Output of a DFT surrogate for real and hypothetical materials (not simulated directly)

When Mg$_{8}$Cu$_{5}$Au$_{15}$Cl$_{4}$ [I$\bar{4}$m2, tetragonal] is calculated with ML-r2SCAN, the ε$_{2}$^inter(3 eV) is 8. When CuInSn [F$\bar{4}$3m, cubic] is calculated with ML-r2SCAN, the density is 7.7 g/cm3. When Mg4Ir3C5 [C2/m] is calculated with ML-r2SCAN, the N(E$_{F}$) is 0.24 per eV per atom. When the La$_{5}$Si$_{3}$–AlGaN$_{2}$(000$\bar{1}$) interface is calculated with ML-r²SCAN with HSE06 band edges (remark: this method failed a lab check), the p-SBH is 2.1 eV. We ran ML-r²SCAN+rVV10 shifted to the HSE06 gap on In$_{3}$CuSiSe$_{7}$ [P6$_{3}$, hexagonal] and found that its index of refraction for c-polarized light (589 nm) is 3.1. When La$_{8}$Tb$_{3}$Te$_{4}$Se [R$\bar{3}$m, rhombohedral] is calculated with ML-r²SCAN+rVV10, the reflectance at a wavelength of 650 nm is 52 %. We ran ML-r²SCAN and HSE06 on Y$_{2}$W$_{4}$O$_{15}$ [P2$_{1}$/c, monoclinic] and found that its optical polarizability is 33 Å³ per formula unit. We ran ML-r²SCAN+rVV10 shifted to the HSE06 gap on C$_{14}$H$_{10}$F$_{2}$N$_{2}$ [P2$_{1}$/c, monoclinic] and found that its direct absorption edge (α = 1 μm⁻¹) is 3.3 eV.